Output of a DFT surrogate for possibly hypothetical materials (not first-principles results).

Formula; Space group; Case; Theory; Occupied surface-state level above the bulk VBM [eV]
MnGa2O4 (manganese gallate); Fd-3m; (110) surface plane; ML-r²SCAN+U; 1.01
PdC4N6; Pnnm; (110) surface plane; ML-r²SCAN; 0.200
Ba2NiUO6; P21/c; (010) surface plane; ML-r²SCAN+U; 0.314
Al2AsTe; I-42d; (100) surface plane; ML-r²SCAN+rVV10; 0.207
CdCa(CO3)2; P21/m; (001) surface plane; ML-r²SCAN; 0.377
Ni2CrSbO6; P21/c; (10-2) surface plane; ML-r²SCAN+U; 0.515
CsTmSiSe4; P212121; (010) surface plane; ML-r²SCAN+rVV10; 0.411
Rb2KCoF6; Immm; (011) surface; ML-r²SCAN+U; 0.229
tetragonal Ba2CoSi2O7; -; (110) surface plane; ML-r²SCAN+U; 0.226
Ca3GaAg3Cl3F9; Cc; (010) surface; ML-r²SCAN; 0.282
TlBeVS5; P1; (10-1) surface plane; ML-r²SCAN; 0.178
cubic potassium hexabromopalladate(IV); -; (331) surface plane; ML-r²SCAN+rVV10; 0.135
RhZr2NbO8; Cmmm; (100) surface plane; ML-r²SCAN+U; 0.202
MgInAl2AsSe4; P1; (101) surface plane; ML-r²SCAN+rVV10; 0.484
Ba2LaAgMo2O10; P1; (10-1) surface plane; ML-r²SCAN; 0.257
RbMo2O2Cl7; C2/c; (001) surface plane; ML-r²SCAN+U+rVV10; 0.193
BaO2; Pa-3; (100) surface; ML-r²SCAN; 0.245
CuAl2S(SeS3)3; Pmna; (001) surface plane; ML-r²SCAN; 0.137
Mg2AlO2N; Cmc21; (100) surface plane; ML-r²SCAN; 0.264
Ca3TiO5; R-3m; (10-14) surface plane; ML-r²SCAN; 0.256
RbNS2O4F2; P-1; (010) surface plane; ML-r²SCAN; 0.180
AuIn3O6; P-1; (010) surface plane; ML-r²SCAN; 0.300
FeGaO3 (gallium ferrite); P63/mmc; (10-10) surface plane; ML-r²SCAN; 0.254
SrCo(SeO3)2; Pnma; (100) surface plane; ML-r²SCAN+U; 0.226
Sr16Am4ZrSi3O32; P-1; (010) surface plane; ML-r²SCAN+U; 0.242
Sr3(BiO3)As; P63/mmc; (0001) surface; ML-r²SCAN; 0.411
Ca2CuHgO6; P21/c; (11-3) surface; ML-r²SCAN+U; 0.194
Ra3InRu2O9; P63/mmc; (21-30) surface; ML-r²SCAN; 0.241
Cs2RbF3; Pnma; (001) surface plane; ML-r²SCAN+rVV10; 0.184
AlTaO4; P2/c; (011) surface; ML-r²SCAN; 0.311
Sr5B4O10F2; C2/c; (001) surface plane; ML-r²SCAN; 0.485
In4(SO4)Te; P213; (100) surface plane; ML-r²SCAN; 0.305